# Machine-learning estimates for possibly hypothetical materials

[ML-r2SCAN] SrLa5Mg6 in No. 71: plasma frequency ωp = 2.4 eV
[ML-r2SCAN] ThCr2Si2-type LaNi2As2: plasma frequency ωp = 4.3 eV
[ML-r2SCAN] Zr4AlPN2 in No. 187: plasma frequency ωp = 3.1 eV
[ML-r2SCAN] LaPdGeO in No. 129: plasma frequency ωp = 3.9 eV
[ML-r2SCAN] Ba6O3Ag in No. 11: plasma frequency ωp = 1.2 eV
[ML-r²SCAN+rVV10, from the Fermi surface] ZrSi5Sb2Se2S in No. 123: mean intraband plasma frequency = 2.4 eV
[ML-r2SCAN] Mn5Ru6Si in Immm: plasma frequency ωp = 3.1 eV
[ML-r2SCAN] Mo3Pt2Rh10W in No. 139: plasma frequency ωp = 4.7 eV